# Learned estimates of DFT results for materials that may not exist

triclinic CaGaSbO5 in P1 was studied in ML-r2SCAN shifted to the HSE06 gap, where its birefringence at long wavelengths equals 0.028.
Within ML-r2SCAN, tetragonal SrLa4Pt4 in I4/m is found to have a permittivity at 633 nm (ε1) of -7.2.
trigonal Y3CrC2As2 in P3m1 was studied in ML-r2SCAN, where its volume equals 18.0 Å³/atom.
Y11Ta5O28 in C2/m was studied in ML-r2SCAN, where its estimated gap slope with log volume equals 0.83 eV.
hexagonal WSe2 (0001) on rhombohedral MoB2 (01-12) was studied in ML-r2SCAN+rVV10, where its shortest distance across equals 2.67 Å.
Within ML-r2SCAN, LuOs2Si2 in I4/mmm is found to have a rms Fermi velocity of 5.25 ×10⁵ m/s.
tetragonal Al2GeSe in I-42d was studied in ML-r2SCAN, where its vibrational free energy (298 K) equals -4 meV/atom.
trigonal Ta2V4FeRu5W6 in P-3m1 was studied in ML-r2SCAN, where its hydrostatic bulk modulus equals 272 GPa.
Within ML-r2SCAN, Ba3Cd2InSn in Immm is found to have a bulk over shear modulus of 1.76.
Within ML-r2SCAN+rVV10, monoclinic MgGa2PbS5 in C2/c is found to have an elastic constant (C66) of 26.2 GPa.
cubic MnAgCdZr in F-43m was studied in ML-r2SCAN, where its interband ε2 (5 eV) equals 7.72.
rhombohedral Ti2O3 (11-20) deposited on tetragonal K2PdCl4 (001) was studied in ML-r2SCAN+rVV10 with HSE06 band edges (remark: this method failed a lab check), where its hole barrier equals 2.44 eV.
R-3m TlBiS2(01-12) on I-42d AgGaS2(101) was studied in ML-r2SCAN+rVV10, where its interface dipole equals -0.91 eV.
cubic HoAuSn (110) on rhombohedral Bi2Te3 (0001) was studied in ML-r2SCAN+rVV10, where its interface dipole equals -0.34 eV.
Within ML-r2SCAN+rVV10 shifted to the HSE06 gap, monoclinic FrK4H5 in C2/m is found to have an onset of direct absorption at 10 per μm of 4.27 eV.
Within ML-r2SCAN, tetragonal HfPt5Zn in P4/mmm is found to have an interband ε2 (2 eV) of 24.9.